Estimated by a model fitted to DFT

baddeleyite-type hafnium oxide, complex of Re at the Hf position and a Hf monovacancy by ML-estimated HSE06 (remark: shallow levels aren't counted) -> transition level above valence band (-3/-4) 4.71 eV
α-quartz silica, complex of Ca at the Si position and the Be interstitial by ML-HSE06 -> binding energy (positive if they attract) (Ca_Si(-2) + Be_i(+1) → Ca_Si–Be_i(-1)) 3.26 eV
ordered Hf0.5Zr0.5O2 (Pc), complex of C at the O position and Ge at the Zr position, atomically ordered alloy by ML-HSE06 (remark: shallow levels aren't counted) -> transition level above valence band (-2/-3) 5.4 eV
corundum (alumina), complex of Cu at the Al position and the H interstitial by estimated HSE06 -> binding energy (positive if they attract) (Cu_Al(-2) + H_i(-1) → Cu_Al–H_i(-3)) -0.41 eV
silicon-I, complex of the Cu interstitial and the Si self-interstitial by ML-predicted HSE06 -> binding energy (positive if they attract) (Cu_i(0) + Si_i(-1) → Cu_i–Si_i(-1)) 1.59 eV
4H-silicon carbide, interstitial N (N_i) diffusion, 1+ charge state by estimated r2SCAN -> migration barrier 2.36 eV
monoclinic zirconia, complex of the F interstitial and the N interstitial by surrogate HSE06 -> binding energy (positive if they attract) (F_i(-1) + N_i(+1) → F_i–N_i(0)) 0.94 eV